Machine-learning estimates for known or invented materials (not calculations)

Calculations on the TiC (100)–monolayer PtS2 interface with ML-r2SCAN+rVV10 yield a unrelaxed work of separation of 0.7 J/m². Calculations on a NaBr (100)/Na2PtO2 (001) stack with ML-r2SCAN+rVV10 with HSE06 band edges yield a valence offset (film less substrate) of -2.6 eV. With ML-r2SCAN with HSE06 band edges, we obtain for Si on V's site in Ca3Fe4V6O24 (P-1) (remark: further charges may be stable) a transition level above valence band (0/-1) of 1.3 eV. Calculations on I4/mmm Na3PaF8(110) on F-43m AlP(110) with ML-r2SCAN+rVV10 with HSE06 band edges yield a valence offset (film less substrate) of -5.3 eV. With ML-DD-RSH-CAM, we obtain for a tellurium vacancy defect in In2GeTe4 (I-4) (remark: further charges may be stable) a transition level above valence band (0/-1) of 0.8 eV. Calculations on a GeSe (100)/AgTaF6 (102) stack, lattice match 3 with ML-r2SCAN+rVV10 with HSE06 band edges yield a valence offset (film less substrate) of 2.5 eV. Calculations on the SiO0.8N0.8–GaAs interface with ML-r2SCAN with hybrid band edges (remark: a learned potential made the glass; this method failed a lab check) yield an electron barrier of 3.0 eV. Calculations on non-crystalline Ti0.62Al0.38Ox with ML-r2SCAN+rVV10 (remark: a learned potential made the glass) yield a density of 3.7 g/cm³.